orthorhombic perovskite-structured NaTaO3 (120)/Zr (0001) interface
functional: ML-r2SCAN+rVV10 with HSE06 band edges
electron Schottky barrier: -0.07 eV

Fe(110) on NaCl(001) (rock salt structure)
functional: ML-r2SCAN+rVV10 with HSE06 band edges
electron Schottky barrier: 2.46 eV

orthorhombic perovskite-structured LaGaO3 (120)/Mo (110) interface
functional: ML-r2SCAN+rVV10 with HSE06 band edges
electron Schottky barrier: 1.95 eV

calcite-structured MgCO3 (10−14)/Ta (110) interface
functional: ML-r2SCAN+rVV10 with HSE06 band edges
electron Schottky barrier: 2.25 eV

matlockite-structured LaOBr (001)/CuZn (110) interface
functional: ML-r2SCAN+rVV10 with HSE06 band edges
electron Schottky barrier: 1.93 eV

ilmenite-structured ZnTiO3 (0001)/K (110) interface
functional: ML-r2SCAN+rVV10 with HSE06 band edges
electron Schottky barrier: 0.74 eV

zircon-structured HfSiO4 (101)/Cr (110) interface
functional: ML-r2SCAN+rVV10 with HSE06 band edges
electron Schottky barrier: 2.99 eV

monazite-structured LaPO4 (010)/Ir (001) interface
functional: ML-r2SCAN+rVV10 with HSE06 band edges
electron Schottky barrier: 4.26 eV

Ca-terminated orthorhombic perovskite-structured CaTiO3 (010)/Pt (001) interface
functional: ML-r2SCAN+rVV10 with HSE06 band edges
electron Schottky barrier: 1.53 eV

B-type pentoxide-structured Nb2O5 (100)/TiN (001) interface
functional: ML-r2SCAN+rVV10 with HSE06 band edges
electron Schottky barrier: 0.38 eV

SiO2 (110) (rutile type)/Hf (0001) interface
functional: ML-r2SCAN+rVV10 with HSE06 band edges
electron Schottky barrier: 3.30 eV

rutile-structured MgF2 (110)/Pd (001) interface
functional: ML-r2SCAN+rVV10 with HSE06 band edges
electron Schottky barrier: 3.41 eV

fluorite-structured CaF2 (110)/CoAl (110) interface
functional: ML-r2SCAN+rVV10 with HSE06 band edges
electron Schottky barrier: 3.82 eV

orthorhombic perovskite-structured YAlO3 (001)/Bi (0001) interface
functional: ML-r2SCAN+rVV10 with HSE06 band edges
electron Schottky barrier: 3.82 eV

Cd(0001) on NaTaO3(120) (orthorhombic perovskite structure)
functional: ML-r2SCAN+rVV10 with HSE06 band edges
electron Schottky barrier: -0.10 eV

matlockite-structured LaOBr (001)/Zr (0001) interface
functional: ML-r2SCAN+rVV10 with HSE06 band edges
electron Schottky barrier: 1.02 eV